Estimated by a model fitted to DFT

Crystal & Theory & Remark & Result \\
\hline
BeTe(110) (F-43m)/La$_2$O$_3$(110) (Ia-3) stack & estimated r²SCAN+rVV10 & - & work of separation (WoS) 1.73 J/m² \\
Dy(0001) (P6$_3$/mmc)/Ti$_2$AlN(0001) (P6$_3$/mmc) stack & estimated r²SCAN+rVV10 & - & work of separation (WoS) 3.21 J/m² \\
I4/mmm HfH2(101) on Pm-3m SrTiO3(100) & estimated r²SCAN+rVV10 & this method failed a lab check: work of separation & work of separation (WoS) 1.66 J/m² \\
RuAl(100) (Pm-3m)/Ti$_2$O$_3$(11-20) (R-3c) stack & estimated r²SCAN+rVV10 & - & work of separation (WoS) 3.57 J/m² \\
LaSn$_3$(100) (Pm-3m)/LaPd$_3$(100) (Pm-3m) stack & estimated r²SCAN+rVV10 & - & work of separation (WoS) 2.93 J/m² \\
Ba$_2$CaWO$_6$(001) (I4/m)/ZnGa$_2$O$_4$(100) (Fd-3m) stack & estimated r²SCAN+rVV10 & - & work of separation (WoS) 2.08 J/m² \\
R-3m PdCoO2(01-12) on Pnma Mg2SiO4(100) & estimated r²SCAN+rVV10 & this method failed a lab check: work of separation & work of separation (WoS) 1.24 J/m² \\
V(110)/Ta-ended tungsten carbide-type TaN(0001) & estimated r²SCAN+rVV10 & this method has passed no lab check, and failed one on pairs that react & interfacial cleavage energy 5.71 J/m² \\
Mg(10-10) (P6$_3$/mmc)/Sr$_2$Si(010) (Pnma) stack & estimated r²SCAN+rVV10 & this method failed a lab check: work of separation & work of separation (WoS) 1.16 J/m² \\
Au(100) (Fm-3m)/CuGaS$_2$(110) (I-42d) stack & estimated r²SCAN+rVV10 & this method failed a lab check: work of separation & work of separation (WoS) 1.14 J/m² \\
Nb(110)/MoN-ended MoN(11−20) & estimated r²SCAN+rVV10 & this method has passed no lab check, and failed one on pairs that react & interfacial cleavage energy 4.54 J/m² \\
Mo$_2$N(101) (I4$_1$/amd)/TaRu(101) (P4/mmm) stack & estimated r²SCAN+rVV10 & - & work of separation (WoS) 5.17 J/m² \\
Fm-3m VH2(111) on F-43m ZnSe(111)A & estimated r²SCAN+rVV10 & this method failed a lab check: work of separation & work of separation (WoS) 0.66 J/m² \\
Li(100) (Im-3m)/PdGa(100) (P2$_1$3) stack & estimated r²SCAN+rVV10 & - & work of separation (WoS) 2.04 J/m² \\
SiTe$_2$(0001) (P-3m1)/Ta$_5$Si$_3$(211) (I4/mcm) stack & estimated r²SCAN+rVV10 & - & work of separation (WoS) 2.62 J/m² \\
Hf(0001)/NiGe(011) & estimated r²SCAN+rVV10 & this method has passed no lab check, and failed one on pairs that react & interfacial cleavage energy 3.85 J/m² \\